# Machine-learning estimates (not first-principles results)

When cubic SrCl2 (111) on a tetragonal PbBrF (001) substrate is calculated with ML-r2SCAN+rVV10 with HSE06 band edges, the valence band offset Ev(SrCl2) − Ev(PbBrF) is -0.49 eV.

When monolayer WS2 in contact with VTe2 is calculated with ML-r2SCAN+rVV10 with HSE06 band edges (remark: this method failed a lab check), the barrier height ΦBn is 1.06 eV.

When Ga–P–In–Zn–O glass (18.6 at.% Ga, 9.5 at.% P, 6.6 at.% In, 1.8 at.% Zn and 63.4 at.% O) is calculated with ML-r2SCAN+rVV10 (remark: a learned potential made the glass), the ΔE_form is -2.13 eV/atom.

We ran ML-r²SCAN on the (121) surface of KSb(NO3)F3 in Pbca and found that its surface energy γ is 0.15 J m⁻².

When LuSbTeSe glass (atomic ratio Lu:Sb:Te:Se = 11:53:27:9) is calculated with ML-r2SCAN+rVV10 (remark: a learned potential made the glass), the density ρ is 6.31 g/cm3.

When rhombohedral NiRa4O6 in R-3c, No. 167 is calculated with ML-HSE, the optical dielectric constant is 4.76.

We ran ML-r²SCAN on K3Hf3Tl2Pd3F27 in Aea2 and found that its electron effective mass is 7.9 mₑ.

We ran ML-r2SCAN+rVV10 on amorphous Al55La27Hf18 oxynitride with 34% N (remark: a learned potential made the glass) and found that its ΔE_form is -2.75 eV/atom.

We ran ML-r2SCAN+rVV10 on the point defect V(Ta)^0 in orthorhombic Cu5Pt6Ta in Cmmm, No. 65 (Ta-rich conditions) and found that its E_f is 3.86 eV.

When the HfRu–InGaAs2 (110) interface is calculated with ML-r2SCAN with HSE06 band edges (remark: this method failed a lab check), the barrier height ΦBn is -0.16 eV.

We ran ML-HSE on rhombohedral RbK2C2O6 in R-3m, No. 166 and found that its predicted bandgap energy is 0.00 eV.

When orthorhombic AuCa2Ge in Amm2, No. 38 is calculated with ML-r²SCAN, the shear modulus μ is 25.2 GPa.

We ran ML-r2SCAN+rVV10 on orthorhombic Mg2BaS3 in Immm, No. 71 and found that its static dielectric constant ε0 is 14.1.

We ran ML-r2SCAN with HSE06 band edges on a vanadium-for-Pt substitution in orthorhombic PtNa2Se2 in Cmc21, No. 36 (remark: further charges may be stable) and found that its E(+/0) - E_VBM is 0.66 eV.

When the point defect S(N) in orthorhombic MoMg3N4 in Pmn21, No. 31 is calculated with ML-r2SCAN with HSE06 band edges (remark: further charges may be stable), the E(+/0) - E_VBM is 3.18 eV.

When non-crystalline TiPbB (atomic ratio Ti:Pb:B = 47:24:29) is calculated with ML-r²SCAN (remark: a learned potential made the glass), the ΔE_form is -0.23 eV/atom.

When monolayer PbI2 in contact with Pt (111) is calculated with ML-r2SCAN+rVV10 with HSE06 band edges (remark: this method failed a lab check), the barrier height ΦBn is 0.59 eV.

When tetragonal Ag2Ru2Ba (100) in I4/mmm, No. 139 is calculated with ML-RPBE, the E_ads(H) from RPBE is -0.35 eV.

We ran ML-HSE on GdCoO3 in Pm-3m and found that its predicted bandgap energy is 2.62 eV.

When bilayer InOI is calculated with ML-r2SCAN+rVV10 (remark: this method failed a lab check), the work of adhesion is 0.227 J m⁻².

When WSSe (2L) is calculated with ML-r2SCAN+rVV10 (remark: this method failed a lab check), the work of adhesion is 0.353 J m⁻².

When rhombohedral Cu2ZrHfCaGe (0001) in R-3m, No. 166 is calculated with ML-r²SCAN, the E_vac − EF is 2.40 eV.

When monoclinic Al3Y2Ge2 in C2/m, No. 12 is calculated with ML-r²SCAN, the predicted bandgap energy is 0.00 eV.

When C16H12Cl2O2S in P-1 is calculated with ML-HSE, the predicted bandgap energy is 3.99 eV.